Surrogate-model predictions

| Crystal | Theory | Remark | Work of separation [J m-2] |
|---|---|---|---|
| I41/amd YSi2(103) on P-6m2 GaSe(0001) | estimated r2SCAN+rVV10 | this method failed a lab check: work of separation | 0.37 |
| Fm-3m LaMg3(110) on P21/c Pd7Se2(10-1) | estimated r2SCAN+rVV10 | - | 3.25 |
| AlN (10-10) deposited on MnTiO3 (10-14) | estimated r2SCAN+rVV10 | - | 2.05 |
| P-6m2 TaN(10-10) on P63/mmc Ti3Al(0001) | estimated r2SCAN+rVV10 | - | 3.83 |
| TaB2 (10-12) deposited on LaZn (110) | estimated r2SCAN+rVV10 | - | 3.18 |
| KDyS2 (0001) deposited on Ba2ZnN2 (101) | estimated r2SCAN+rVV10 | - | 0.99 |
| AuSn (10-11) deposited on V3Si (100) | estimated r2SCAN+rVV10 | - | 2.91 |
| R-3c Ni3C(10-14) on F-43m AgI(110) | estimated r2SCAN+rVV10 | this method failed a lab check: work of separation | 1.74 |
| interface between Be (0001) and TaSi2 (10−11) (C40 type) | estimated r2SCAN+rVV10 | this method has passed no lab check, and failed one on pairs that react | 3.06 |
| Nb5Se4 (110) deposited on AlF3 (10-14) | estimated r2SCAN+rVV10 | this method failed a lab check: work of separation | 0.56 |
| Cmcm TaB(111) on P-3m1 Ho2O2Se(01-11) | estimated r2SCAN+rVV10 | this method failed a lab check: work of separation | 1.78 |
| Na (110) deposited on Lu (0001) | estimated r2SCAN+rVV10 | - | 1.1 |
| Mo5Si3 (110) deposited on LaRh (111) | estimated r2SCAN+rVV10 | - | 2.99 |
| Fd-3m HfMo2(111) on Pm-3m HfIr3(111) | estimated r2SCAN+rVV10 | - | 5.87 |
| TiO (20-1) deposited on PbF4 (001) | estimated r2SCAN+rVV10 | this method failed a lab check: work of separation | 6.93 |
| ThNi2 (10-11) deposited on Na (100) | estimated r2SCAN+rVV10 | - | 0.85 |
| NiGe (011) deposited on KErTe2 (10-11) | estimated r2SCAN+rVV10 | this method failed a lab check: work of separation | 0.69 |
| Fd-3m ZrW2(100) on Fd-3m Fe3O4(100) | estimated r2SCAN+rVV10 | - | 3.24 |
| interface between CoAl (110) and Ta-terminated Ta2B (001) (CuAl2 type) | estimated r2SCAN+rVV10 | this method has passed no lab check, and failed one on pairs that react | 4.45 |
| Ru (10-11) deposited on SrPd2 (111) | estimated r2SCAN+rVV10 | - | 2.86 |
| interface between K (110) and SiO2 (101) (α-cristobalite structure) | estimated r2SCAN+rVV10 | this method failed a lab check: a work of adhesion's change between two substrates | 0.37 |
| YMg (100) deposited on HfS2 (0001) | estimated r2SCAN+rVV10 | this method failed a lab check: work of separation | 2.13 |
| R-3m Ba3V2O8(0001) on R-3c AlF3(01-12) | estimated r2SCAN+rVV10 | - | 0.31 |
| As (0001) deposited on β-Co (100) | estimated r2SCAN+rVV10 | - | 1.93 |
| Sr3SnO (100) deposited on FeCo (110) | estimated r2SCAN+rVV10 | - | 2.06 |
| interface between CuZn (110) and WO2 (100) (tugarinovite type) | estimated r2SCAN+rVV10 | this method has passed no lab check, and failed one on pairs that react | 1.39 |
| CoPt (100) deposited on Sr2GeSe4 (100) | estimated r2SCAN+rVV10 | this method failed a lab check: work of separation | 1.6 |
| Pb(111) on Li3PO4(010) (lithiophosphate structure) | estimated r2SCAN+rVV10 | this method failed a lab check: a work of adhesion's change between two substrates | 0.35 |
| Pm-3n Cr3Si(100) on Fm-3m Co2FeGa(100) | estimated r2SCAN+rVV10 | - | 4.61 |
| P63/mmc RhTe(10-10) on Im-3m Nb(110) | estimated r2SCAN+rVV10 | - | 3.02 |
| BaHCl (001) deposited on SrAgP (10-12) | estimated r2SCAN+rVV10 | - | 0.58 |
| Mo2B (101) deposited on ZnAl2Se4 (100) | estimated r2SCAN+rVV10 | this method failed a lab check: work of separation | 1.56 |